1. Sc2ZrAg6 (space group C2/m): ML-DFT-r2SCAN least unscreened plasma energy over polarisations 2.40 eV
2. Ag3Mg2TaO6 (space group P-3m1): ML-DFT-r2SCAN refractive index 2.28
3. Sr6CaMg5 (space group Cmmm): ML-DFT-r2SCAN sunlight absorbed by an opaque piece 33.8 %
4. Y2V2Ru15 (space group R-3m): ML-DFT-r2SCAN states at Fermi level 1.02 per eV per atom
5. C10H10N2NaO4ReS2 (space group P-1): ML-DFT-r2SCAN r2SCAN gap without the coupling 2.72 eV
6. La2Hf2O7 (space group Fd-3m), I on O's site, in the growth that favours it most: ML-r2SCAN with HSE06 band edges (remark: further charges may be stable) formation energy with Fermi level at valence band top (charge +1) -0.40 eV
7. FePbO3 (space group R-3): ML-r2SCAN+U vibrational free energy (1000 K) -277 meV/atom
8. La4NiAg (space group F-43m): ML-DFT-r2SCAN bulk over shear modulus 3.28